Machine-learning estimates, not calculations

formula	method	work of separation per unit area [J/m2]
YPt₂(111) grown on Pt₃Si(111̄)	surrogate r2SCAN+rVV10	4.2